These calculated values have been blurred a little, so none is exact

[approximate HSE06] monoclinic HfO2, Ca_Hf-N_O complex: ε(+2/+1) above the valence band maximum = 1.51 eV
[approximate HSE06] 4H-SiC in P63mc, single S atom replacing C immediately neighbouring N at a site normally held by C: binding energy associated with N_C(+1) + S_C(0) → N_C–S_C(+1) = 0.51 eV
[approximate r2SCAN] Ga2O3, interstitial Mo atoms [+2], β-phase, unpaired electrons: 2 (remark: In r2SCAN a form with the displaced host atom further from the guest, or the host further rearranged, lies up to 0.3 eV below the lowest compact form): activation energy for migration (along [0 1 0]) = 1.35 eV
[approximate HSE06] hafnon, HfSiO4, Al_Si-Ti_Hf complex: transition level above valence band (0/-1) = 0.47 eV
[approximate HSE06] alpha-GaN, B_Ga-Be_i pair: energy lowering upon pairing, B_Ga(0) + Be_i(+2) → B_Ga–Be_i(+2) = 0.72 eV
[approximate HSE06] ZnO in P63mc, Na on interstitial sites in charge state +1, wurtzite: migration energy (within the (0 0 1) plane) = 0.82 eV
[approximate HSE06] wurtzite AlN in P63mc, interstitial H atom next to the Hf-on-Al substitution: pair binding energy (Hf_Al(+1) + H_i(+1) → Hf_Al–H_i(+2)) = -0.22 eV
[approximate r2SCAN] Si in Fd-3m, interstitial He atom carrying total charge 0, diamond-cubic: migration enthalpy (in all three dimensions) = 0.63 eV
[approximate r2SCAN] In2O3, diffusing Ga interstitials, q = +3, bixbyite: migration energy (in all three dimensions) = 0.43 eV
[approximate HSE06] α-quartz SiO2, Al substituting for Si as a nearest neighbour of Hf occupying one Si site (remark: the host may rearrange around Al_Si–Hf_Si(+1)): binding energy (positive if they attract) (Al_Si(+1) + Hf_Si(0) → Al_Si–Hf_Si(+1)) = 0.34 eV
[approximate HSE06] InGaZnO4 in P2/m, Li on Zn's site next to a vacancy of O, an ordered alloy: neutral binding energy = 2.1 eV
[approximate HSE06] β-Si3N4, complex of substitutional C on the Si site and the Ti_Si substitutional defect at nearest-neighbour separation: ε(-1/-2) referenced to the valence band edge = 3.72 eV